Estimates from a network trained on simulations for materials that may not exist (not calculations):

At the ML-DFT-r2SCAN level, Rh2Mg2O5 (space group Pbam) shows a vibrational free energy at 50 K of 72.6 meV atom⁻¹. According to ML-r²SCAN+U, Nb2CoSr3O9 (space group P-3m1) has a vibrational free energy at 50 K of 57.0 meV atom⁻¹. According to ML-r²SCAN+U, SnTe2O5 (space group Pbcn) has a vibrational free energy at 50 K of 56.0 meV atom⁻¹. According to ML-r²SCAN+U, MoNbFeO7 (space group P-1) has a vibrational free energy at 50 K of 70.6 meV atom⁻¹. According to ML-r²SCAN+U, SSbO5 (space group C2/c) has a vibrational free energy at 50 K of 86.4 meV atom⁻¹. According to ML-DFT-r2SCAN, SrAgAuIn (space group P63) has a vibrational free energy at 50 K of 14.7 meV atom⁻¹. At the ML-r²SCAN+rVV10 level, RbBPh4 (space group I-42m) shows a vibrational free energy at 50 K of 208.4 meV atom⁻¹. At the ML-r²SCAN+rVV10 level, OsSbOF9 (space group P21/c) shows a vibrational free energy at 50 K of 58.9 meV atom⁻¹.